Estimated by a model fitted to DFT

[ML-estimated r²SCAN+rVV10] cubic NbN (100) deposited on BaCl₂ (100) (remark: this method failed a lab check: work of separation): work of separation per unit area = 0.5 J m-2
[ML-estimated r²SCAN+rVV10] R-3m SmSI(0001) on P2/c LuTaO4(010): work of separation per unit area = 0.2 J m-2